# Output of a DFT surrogate for materials that may not exist

Calculations on amorphous P24Te76 with ML-r2SCAN+D3 (remark: a learned potential made the glass) yield an estimated gap without tail states of 0.85 eV.

Calculations on Pnnm RuSb2(110) on R-3c LaAlO3(01-12), fit 3 with ML-r2SCAN+rVV10 (remark: this method failed a lab check) yield an interfacial work of separation of 0.97 J/m².

With ML-r²SCAN, we obtain for amorphous Ni29Fe45B20Ga6 (remark: a learned potential made the glass) a mass density (ρ) of 7.75 g/cm^3.

With ML-r²SCAN, we obtain for Mg3Ca on amorphous Al2O3 (remark: a learned potential made the glass; this method failed a lab check) an effective work function of the metal on the dielectric of 3.32 eV.

With ML-r²SCAN, we obtain for ZrPt3 on an AlGaAs2(110) substrate a γ_int of 0.80 J/m².

Calculations on cubic TmCuRh4 (F-43m) with ML-r²SCAN yield a heat of formation of -0.35 eV atom⁻¹.

With ML-r²SCAN, we obtain for orthorhombic La3Cu3Sn8 (Immm) a plasma frequency ωp of 3.13 eV.

With ML-HSE, we obtain for triclinic Bi3O2(PO4)2 (P-1) an estimated bandgap energy of 0.51 eV.

With ML-r2SCAN+rVV10, we obtain for TeO3(01-12) [R-3c]/Cu2ZnSnS4(100) [I-4] (remark: this method failed a lab check) an interfacial work of separation of 2.16 J/m².

Calculations on glassy La0.69Mg0.2Sr0.11OxNy (N/(N+O) = 0.06) with ML-r2SCAN with HSE06's shift (remark: a learned potential made the glass; this method failed a lab check) yield an estimated optical band gap (Tauc) of 3.50 eV.

Calculations on cubic K4ZnGa12P10 (I-43m) with ML-r²SCAN yield a heat of formation of -0.46 eV atom⁻¹.

Calculations on the single-layer ZrNCl/Pt(111) interface with ML-r2SCAN+rVV10 yield a work of separation without relaxation of 0.40 J/m².

With ML-r²SCAN, we obtain for amorphous Se67Ta33 oxynitride with 35% N (remark: a learned potential made the glass) a formation energy per atom of -1.56 eV atom⁻¹.

With an ML model of a learned potential, we obtain for amorphous Al42Mg38Ga20 oxide a mass density (ρ) of 3.18 g/cm^3.

Calculations on glassy Hf0.78Al0.22OxNy (N/(N+O) = 0.46) with ML-r²SCAN (remark: a learned potential made the glass) yield a low-frequency dielectric constant of 21.5.

Calculations on a monoclinic Gd2Fe7O11(001) slab (C2/m) (from the bulk band edges) with ML-r²SCAN yield an ionization potential of 4.28 eV.